Properties predicted by machine learning for real and hypothetical materials (not calculations):

Q: What does ML-r2SCAN give for SrLi2SiSe2S2 (C2)?
A: The largest thickness coupling k2 is 1.90 %.

Q: What does ML-r2SCAN+U and HSE06 give for CrFe2MoO6 (R3)?
A: The largest thickness coupling k2 is 0.84 %.

Q: What does ML-r2SCAN+rVV10 and r2SCAN give for AgAs3Se6 (C2)?
A: The largest thickness coupling k2 is 29.59 %.

Task: estimate the ML-r2SCAN result for LaZrF7 (C2221).
Answer: largest thickness coupling k2 0.08 %

Q: What does ML-r2SCAN give for BaRa2In3P3O3 (P63mc)?
A: The largest thickness coupling k2 is 0.70 %.

Task: estimate the ML-r2SCAN+U and HSE06 result for Sr3Cr2NaO9 (C2).
Answer: largest thickness coupling k2 1.48 %

Task: estimate the ML-r2SCAN and HSE06 result for Sc3MnGaS7 (P63).
Answer: largest thickness coupling k2 5.18 %

Task: estimate the ML-r2SCAN result for SrTiGe3O9 (P-6c2).
Answer: largest thickness coupling k2 0.01 %

Task: estimate the ML-r2SCAN result for Sr2Si3O8 (P63mc).
Answer: largest thickness coupling k2 0.34 %

Task: estimate the ML-r2SCAN result for SrTiHf3O9 (P-6c2).
Answer: largest thickness coupling k2 0.20 %

Q: What does ML-r2SCAN give for Sc2V6GaP3O27 (Cc)?
A: The largest thickness coupling k2 is 1.31 %.

Task: estimate the ML-r2SCAN+rVV10 and r2SCAN result for Fr7CoSn7As8P (P1).
Answer: largest thickness coupling k2 0.28 %